Machine-learning estimates, not calculations

orthorhombic Sr2Sn(001) covered by C15 HfMo2(100)
functional: estimated r2SCAN+rVV10
remark: this method failed a lab check: work of separation
ideal work of separation (W_sep): 2 J m⁻²